Within ML-r²SCAN+rVV10 with HSE06 band edges, monolayer α-In2Se3 (octahedral In down) on PdBi2 (remark: this method failed a lab check) is found to have a Φ_Bn of -0.5 eV.
Within ML-r²SCAN+rVV10 with HSE06 band edges, 1L MoSSe (Se side down) in contact with Mo(110) (remark: this method failed a lab check) is found to have a Φ_Bn of 0.9 eV.
1L α-In2Se3 (octahedral In down) in contact with Td-MoTe2 was studied in ML-r²SCAN+rVV10 with HSE06 band edges (remark: this method failed a lab check), where its Φ_Bn equals -0.2 eV.
1L antimonene in contact with Au(111) was studied in ML-r²SCAN+rVV10 with HSE06 band edges (remark: this method failed a lab check), where its Φ_Bn equals 0.8 eV.
Within ML-r²SCAN+rVV10 with HSE06 band edges, 1L HfS2 in contact with Ti3C2Cl2 (remark: this method failed a lab check) is found to have a Φ_Bn of 0.2 eV.
monolayer BiOI on ZrSiTe was studied in ML-r²SCAN+rVV10 with HSE06 band edges (remark: this method failed a lab check), where its Φ_Bn equals 0.1 eV.
Within ML-r²SCAN+rVV10 with HSE06 band edges, 1L MoS2 in contact with NiAl(110) (remark: this method failed a lab check) is found to have a Φ_Bn of 0.6 eV.
Within ML-r²SCAN+rVV10 with HSE06 band edges, 1L PtS2 in contact with TiTe2 (remark: this method failed a lab check) is found to have a Φ_Bn of 0.8 eV.
monolayer SnSe2 on NbN(100) was studied in ML-r²SCAN+rVV10 with HSE06 band edges (remark: this method failed a lab check), where its Φ_Bn equals 0.0 eV.
Within ML-r²SCAN+rVV10 with HSE06 band edges, monolayer PdSe2 on Ta2Se (remark: this method failed a lab check) is found to have a Φ_Bn of 0.6 eV.
Within ML-r²SCAN+rVV10 with HSE06 band edges, 1L PtSe2 in contact with NiSi2(111) (remark: this method failed a lab check) is found to have a Φ_Bn of 0.8 eV.
Within ML-r²SCAN+rVV10 with HSE06 band edges, monolayer MoS2 on WSi2(110) (remark: this method failed a lab check) is found to have a Φ_Bn of 0.5 eV.
1L h-BN in contact with HfN(100) was studied in ML-r²SCAN+rVV10 with HSE06 band edges (remark: this method failed a lab check), where its Φ_Bn equals 0.7 eV.
1L SnS in contact with NbC(100) was studied in ML-r²SCAN+rVV10 with HSE06 band edges (remark: this method failed a lab check), where its Φ_Bn equals 0.6 eV.
1L arsenene in contact with Pd(110) was studied in ML-r²SCAN+rVV10 with HSE06 band edges (remark: this method failed a lab check), where its Φ_Bn equals 1.0 eV.
monolayer Bi2Se3 on Cr(110) was studied in ML-r²SCAN+rVV10 with HSE06 band edges (remark: this method failed a lab check), where its Φ_Bn equals -0.5 eV.
Within ML-r²SCAN+rVV10 with HSE06 band edges, monolayer ZrS3 on VSe2 (remark: this method failed a lab check) is found to have a Φ_Bn of 0.5 eV.
Within ML-r²SCAN+rVV10 with HSE06 band edges, 1L MoSi2N4 in contact with VN(100) (remark: this method failed a lab check) is found to have a Φ_Bn of 0.2 eV.
1L GaSe in contact with Td-MoTe2 was studied in ML-r²SCAN+rVV10 with HSE06 band edges (remark: this method failed a lab check), where its Φ_Bn equals 1.3 eV.
1L GeS in contact with ZrSiS was studied in ML-r²SCAN+rVV10 with HSE06 band edges (remark: this method failed a lab check), where its Φ_Bn equals 1.6 eV.
1L GaS in contact with ZrC(100) was studied in ML-r²SCAN+rVV10 with HSE06 band edges (remark: this method failed a lab check), where its Φ_Bn equals 0.4 eV.
1L ZrSe3 in contact with Fe(110) was studied in ML-r²SCAN+rVV10 with HSE06 band edges (remark: this method failed a lab check), where its Φ_Bn equals 0.2 eV.
1L GaSe in contact with Sn(100) was studied in ML-r²SCAN+rVV10 with HSE06 band edges (remark: this method failed a lab check), where its Φ_Bn equals 0.9 eV.
1L GaTe in contact with Sb(01-12) was studied in ML-r²SCAN+rVV10 with HSE06 band edges (remark: this method failed a lab check), where its Φ_Bn equals 0.6 eV.